rhombohedral Ho4PtCu2Al [R-3m, No. 166], neutral vacant copper site (Va_Cu), Cu-rich limit; ML-r2SCAN; formation energy: 0.72 eV
Mo(110) coating on orthorhombic perovskite-structured LaScO3(010); ML-r²SCAN+rVV10 with HSE06 band edges; electron barrier height: 2.29 eV
Mg9Ti2InSn3S6 [R-3m], (0001) surface; ML-r2SCAN; E_vac − EF: 4.23 eV
a-Ge0.13Sb0.29Te0.32S0.26; ML-r²SCAN+rVV10 (remark: a learned potential made the glass); ΔE_form: -0.08 eV per atom
interface of Al0.4375Ga0.5625As0.9375Sb0.0625 with Ge, pseudomorphic on GaP0.8125Sb0.1875(001); ML-HSE06 with spin–orbit coupling (remark: this method failed a lab check); valence band offset (Al0.4375Ga0.5625As0.9375Sb0.0625 relative to Ge): -0.73 eV
Cu2MgTiS4 [P-42m], Ti and S on each other's sites, charge: 0; ML-r2SCAN; formation energy of a pair of neighbouring anti-site defects: 7.38 eV
GaAs/In0.375Al0.5Ga0.125As on Al0.6875Ga0.3125As(001); ML-HSE06 with spin–orbit coupling (remark: this method failed a lab check); valence band offset (GaAs relative to In0.375Al0.5Ga0.125As): 0.15 eV
monoclinic FeInO3 [C2/m, No. 12]; ML-r2SCAN (remark: without LO-TO splitting); ω_max(Γ): 695 cm-1
Ti5Si3(0001)/Al4C3(0001) junction; ML-r²SCAN+rVV10 (remark: this method failed a lab check); ideal work of separation (W_sep): 1.93 J m-2
interface of InAs1−xPx (x = 0.4375) with InxGa1−xSb (x = 0.5), pseudomorphic on GaSb(001); ML-HSE06 with spin–orbit coupling (remark: this method failed a lab check); valence band offset (InAs0.5625P0.4375 relative to In0.5Ga0.5Sb): -0.84 eV
tetragonal Sr2ZnP2 [I41/acd, No. 142]; ML-r²SCAN+rVV10; estimated band-gap energy: 1.02 eV
HfZr5Sc6Cu6 [I4/mmm]; ML-r2SCAN; electrical resistivity at 300 K: 77 uOhm cm